Predictions of a model fitted to DFT (not first-principles results).

At the ML-HSE06 level, NbCa$_7$Rb$_{24}$Sb$_{16}$O$_{48}$ in No. 8 shows an estimated energy band gap of 1.65 eV.